Within ML-r2SCAN meta-GGA, In15Sc4Mg in P4/mmm, #123 is found to have a bare plasma frequency ωpl of 5.44 eV. Within ML-HSE06 hybrid DFT, FeMgFrF6(121) in Imma, #74 (from the bulk band edges) is found to have an ionisation energy of 9.32 eV. Within ML-r²SCAN with HSE06 band edges, ScRh3/H-terminated diamond(111) (remark: this method failed a lab check) is found to have an n-type Schottky barrier of 4.22 eV. Within ML-r2SCAN meta-GGA, MnBi2GeS6(02-21) in R3, #146 is found to have an ionisation energy of 5.39 eV. TlAlAs4 in Cm, #8 was studied in ML-r2SCAN meta-GGA, where its predicted band-gap energy equals 0.37 eV. AlScMgO4 in F222, #22 was studied in ML-r²SCAN+rVV10, where its modulus of elasticity in shear equals 90 GPa. Within an ML model of a learned potential, a-Si–Al–O–N (21.6 at.% Si, 17 at.% Al, 46.6 at.% O and 14.7 at.% N) is found to have a dens. of 2.69 g/cm^3. Ag3PaICl7 in P2_1/c, #14 (temp. 300 K) was studied in ML-r²SCAN+rVV10, where its κL (isotopically pure) equals 0.34 W/(m·K). Within an ML model of an optimally tuned hybrid, sodium tetrathiovanadate in P-42_1c, #114 is found to have a predicted band-gap energy of 3.14 eV. Au2Pd3Ba(0001) in P6/mmm, #191 was studied in ML-r2SCAN meta-GGA, where its surface energy equals 1.25 J/m^2. Within ML-r2SCAN meta-GGA, Pd3Sn on β-Ga2O3(100) is found to have an interfacial energy of 1.64 J/m^2. the Ag(001)–K-ended cubic perovskite-type KMgF3(001) interface was studied in ML-r²SCAN+rVV10 with HSE06 band edges, where its n-type Schottky barrier equals 5.30 eV. amorphous WHfB alloy (atomic ratio W:Hf:B = 56:14:30) was studied in ML-r2SCAN meta-GGA (remark: a learned potential made the glass; the modulus is about 15% above a fully relaxed glass's), where its modulus of elasticity equals 254 GPa. PdGe4 in P2_1/c, #14 was studied in ML-HSE06 hybrid DFT, where its predicted band-gap energy equals 0.00 eV. Within ML-r²SCAN+rVV10, a-Sn15.5In13.3Ga8.1O63.1 (remark: a learned potential made the glass) is found to have a dens. of 6.48 g/cm^3. SnCuBa2 in P2_1/m, #11 was studied in ML-r2SCAN meta-GGA, where its bare plasma frequency ωpl equals 1.81 eV. Within ML-r2SCAN meta-GGA, a neutral Rh vacancy in MnInGaCuRh4 in R3 (Rh-rich) is found to have a formation energy E_f of 1.02 eV. a La2SiO5(10-1) (P2_1/c)/PtCoO2(01-12) (R-3m) stack was studied in ML-r²SCAN+rVV10 (remark: this method failed a lab check), where its work of separation equals 1.13 J/m^2. Within ML-r2SCAN meta-GGA, a neutral vacancy on the O sublattice (V_O) in PtPb2LiO6 in P2_1/c, #14 (O-rich growth conditions) is found to have a formation energy E_f of 0.82 eV. I4/m Ta4N5(100) on Pmc21 ScAlN2(110) [wurtzite (10-10)] was studied in ML-r²SCAN+rVV10 with HSE06 band edges (remark: this method failed a lab check), where its n-type Schottky barrier equals 1.54 eV. ScYK2O4 in P6_3/mmc, #194 was studied in ML-r2SCAN meta-GGA, where its directionally averaged lattice thermal conductivity κl at 300 K for a monoisotopic composition (Peierls–Boltzmann equation, r2SCAN) equals 6.8 W/(m·K). a two-layer TaRhTe4 slab was studied in ML-r²SCAN+rVV10 (remark: this method failed a lab check), where its work of separation equals 0.356 J/m^2. Within ML-r²SCANh, Cs8Cu7AgTe16 in I-4, #82 is found to have a ΔEf of -0.59 eV per atom. Dilute-limit Ni incorporation in platinum was studied in ML-r2SCAN meta-GGA, where its ΔH_sol (elemental solute reference) equals -0.39 eV.